formula, symmetry, system, theory, remark, result
BaLaGa3O7, #35, point defect Br_{i}, "an ML model of the study of a defect (r2SCAN, against HSE06's band edges)", further charges may be stable, ΔHf of the defect at EF = E_VBM + Eg/2 in its most favorable growth limit 2.51 eV
SrHgCd2Se4, #121, "point defect Vac_{Cd}, growth conditions giving the lowest defect formation energy", ML-r2SCAN+rVV10 with HSE06 band edges, further charges may be stable, formation energy for EF in the middle of the band gap 1.52 eV